According to ML-RPBE, Cu₂Mg₂O₃(111) (space group Pmm2) has a RPBE Ead(CO) of -0.98 eV.

According to ML-r²SCAN, L21 Co₂MnAl has a rigidity modulus of 117 GPa.

At the ML-r2SCAN+rVV10 level, MgIn₂SiN₄ (space group Pmn2₁) shows an estimated Eg of 1.83 eV.

According to ML-HSE06 + spin-orbit coupling, the junction between GaAs and Al₀.₆₈₇₅Ga₀.₃₁₂₅As₀.₁₂₅P₀.₈₇₅ on In₀.₃₇₅Al₀.₆₂₅As(001) (remark: this method failed a lab check) has a conduction band discontinuity ΔEc (positive if higher in Al₀.₆₈₇₅Ga₀.₃₁₂₅As₀.₁₂₅P₀.₈₇₅) of 0.06 eV.

At the ML-r2SCAN+D4 level, a (101̄0)-oriented surface of ScCl₂ (scandium dichloride) (space group P6₃/mmc) shows an E_vac − E_VBM of 4.20 eV.

At the ML-r²SCAN level, Pt3Co on amorphous ZrO2 (remark: a learned potential made the glass) shows an unrelaxed work of separation of 1.64 J m-2.

At the ML-r²SCAN level, Ca₂NbO₃N (space group Cmc2₁) shows an E_form of -2.72 eV/atom.

At the ML-r2SCAN+rVV10 with HSE06 band edges level, a monoclinic InNbO₄(010)/cubic PbTiO₃(110) stack shows a valence band discontinuity ΔEv (positive if higher in InNbO₄) of -1.34 eV.

At the ML-r2SCAN+rVV10 level, Ba₄As₂S (space group I4̄2d) shows a rigidity modulus of 20.6 GPa.

According to ML-r2SCAN+rVV10, ThTlAgO₂F₇ (space group P1̄) has an effective hole mass of 7.6 m_e.

At the ML-r2SCAN+rVV10 level, hexagonal ZnO(112̄0)/cubic MgSe(100) (remark: this method failed a lab check) shows a work of separation per unit area of 1.41 J m-2.

According to ML-r2SCAN+rVV10, bilayer Pb2Bi2S5 (remark: this method failed a lab check) has a separation energy per unit area of 0.286 J m-2.

At the ML-r²SCAN level, the crystalline Mo₃Zr–a-ZrO₂ interface, interfacial oxygen 4.5 nm⁻² (remark: a learned potential made the glass) shows an unrelaxed work of separation of 3.48 J m-2.

At the ML-r2SCAN+rVV10 with HSE06 band edges level, an orthorhombic ZnAs(010)/rhombohedral RbSmO₂(101̄4) stack, fit 2 (remark: 4f levels left out) shows a valence band discontinuity ΔEv (positive if higher in ZnAs) of 1.79 eV.

According to an ML model of a learned potential, amorphous Si₀.₆₁Y₀.₃₂Sr₀.₀₇O₁.₂N₀.₃₈ has a ρ_mass of 3.65 g/cm^3.

At the ML-r²SCAN level, Ru₂MnSn(110) (space group P4/mmm) shows a surface energy σ of 1.86 J m-2.

According to ML-r²SCAN, PbSi9O20 (space group P1) has a rigidity modulus of 27.4 GPa.

According to ML-r2SCAN+rVV10, tetragonal Gd₂BiO₂(001)/orthorhombic HfSi(110) (remark: this method failed a lab check) has a work of separation per unit area of 2.33 J m-2.

According to ML-r²SCAN, ZrGa on c-BN(001) has a specific interfacial energy of 3.39 J m-2.

According to ML-r2SCAN with HSE06's shift, amorphous Ti89Al11 oxide (remark: a learned potential made the glass; this method failed a lab check) has an estimated optical band gap (Tauc) of 4.02 eV.

At the ML-HSE06 + spin-orbit coupling level, the junction between Al₀.₆₂₅Ga₀.₃₇₅As₀.₂₅P₀.₇₅ and AlAs on GaAs(001) (remark: this method failed a lab check) shows a conduction band discontinuity ΔEc (positive if higher in AlAs) of 0.16 eV.

At the ML-r²SCAN level, Mo₂NiRu(102) (space group P4/mmm) shows a vacuum work function of 4.72 eV.

According to ML-r²SCAN, ordered CoTe₀.₇₅S₀.₂₅(011̄8) (space group R3̄m) has a vacuum work function of 4.64 eV.

At the ML-r2SCAN+rVV10 level, Sr₃Hf₂Sn₄Sb₆ (space group P4₂/mmc) shows an E_form of -0.57 eV/atom.